These calculated values have been blurred a little, so none is exact

approximate HSE06 run on monoclinic HfO2, In_Hf substitution beside a F_O substitution finished: pair binding energy (F_O(+1) + In_Hf(-1) → F_O–In_Hf(0)) = 0.7 eV
approximate HSE06 run on α-Al2O3, nearest-neighbor pair of substitutional hafnium on the aluminum sublattice and carbon substituting for oxygen finished: binding energy (positive if they attract) (C_O(+1) + Hf_Al(+1) → C_O–Hf_Al(+2)) = 0.14 eV